Estimated by a model fitted to DFT

polar orthorhombic HfO2, complex of In substituting for Hf and a Ta_Hf substitution by ML-HSE06 → binding energy associated with In_Hf(0) + Ta_Hf(+1) → In_Hf–Ta_Hf(+1) 0.11 eV
anatase TiO2 [I41/amd], Ge atom occupying a Ti site next to the O vacancy by estimated HSE06 → binding energy evaluated at mid-gap 0.21 eV
HfSiO4 [I41/amd], nearest-neighbor pair of silicon in place of one hafnium atom and carbon at a hafnium site by surrogate HSE06 → defect-pair binding energy for C_Hf(-2) + Si_Hf(-2) → C_Hf–Si_Hf(-4) 0.54 eV
4H-SiC, Ti_Si-K_i complex by surrogate HSE06 → association energy for Ti_Si(0) + K_i(+1) → Ti_Si–K_i(+1) 0.39 eV